Formula & Space group & System & Theory & Remark & Transition level ε(+/0) measured from the VBM [eV] \\
\hline
Li3P7 & P212121 & C on P's site & ML-r2SCAN with HSE06 band edges & further charges may be stable & 0.52 \\